These notes report only estimates from a machine-learned model of what the named methods would give, not calculations or measurements. Some random noise has been added.

The table lists the ML-estimated HSE06 pairing energy (isolated neutral defects minus neutral pair, positive if bound) for a single As atom replacing Si adjacent to an interstitial Li atom in silicon as about 0.5 eV.
If ML-estimated HSE06 is used for Cl substituting for As with Br at a site normally held by As as its nearest neighbour in zinc-blende AlAs (remark: all defects neutral), the resulting binding energy is about -0.1 eV.
The short answer is that the ML-estimated r2SCAN+rVV10 relaxed adhesion energy (work per area to split the interface, minimized over which surface keeps the impurity) for Bi(0001) in contact with Sc-ended ScB2(0001) (aluminium diboride structure) across an interface containing S at a coverage of 1.57 ML (remark: this method has passed no lab check, and failed one on pairs that react) is 0.5 J/m².
The entry for the 1NN complex of the B adatom with an adsorbed Ag atom in monolayer WSe2 records the ML-estimated HSE06 binding energy (drop in energy from two distant neutral defects to one neutral pair) as 0.9 eV.
When a film of Bi(0001) on Mo-ended rhombohedral MoB2-type MoB2(0001) with a sheet density of 1.1e15 Cr atoms per cm² at the interface (remark: not checked against measurements) is treated with ML-estimated r2SCAN, the film-substrate work of separation (including relaxation, with the impurity remaining on the surface where it is more stable) is 2.3 J/m2.
As for one Cu atom in an interstitial position and the Cu interstitial side by side in germanium, the defect binding energy (pair and separate parts all uncharged, positive means bound) with ML-estimated HSE06 comes out at 0.2 eV.
For reference, the ML-estimated HSE06 defect binding energy (pair and separate parts all uncharged, positive means bound) for silicon containing Ba substituting for Si and a substitutional Fe atom as nearest neighbours is 1.72 eV.
With the ML-estimated HSE06 functional, the neutral binding energy (referenced to the two isolated neutral defects, positive if pairing is favoured) for interstitial C immediately neighbouring one C atom in an interstitial position in germanium works out to 3.1 eV.
Property: segregation energy per atom (most stable interface position minus a position inside the semiconductor); system: Ge substituting for Si at the interface between FeCo2Si and Si(110) (remark: an idealized interface); ML-estimated r2SCAN value: about -0.2 eV.
System: the La(111)/Hf-ended orthorhombic perovskite-type SrHfO3(010) interface with 6.8 atoms of Cr per square nanometre (remark: not checked against measurements); functional: ML-estimated r2SCAN; interfacial work of separation: 0.9 J/m².
Evaluating the relaxed adhesion energy (work per area to split the interface, minimized over which surface keeps the impurity) for the NiAl(110)/N-ended ε-TaN-type TaN(11-21) interface after the addition of 0.42 ML of Al (remark: this method has passed no lab check, and failed one on pairs that react) with ML-estimated r2SCAN+rVV10 gives 2.8 J/m2.
Our ML-estimated r2SCAN estimate of the work of separation (relaxed, with the impurity staying on whichever surface gives the lower energy) for the NiAl(110)/YOF(0001) (rhombohedral oxyfluoride structure) boundary decorated with S at a dose of 6.0e14 cm^-2 (remark: not checked against measurements) is 0.12 J/m2.
What does ML-estimated HSE06 give for the interstitial trapping energy of silicon containing the Li interstitial attached to a cluster of four C substituted next to a vacancy (remark: all defects neutral)? 2.86 eV.
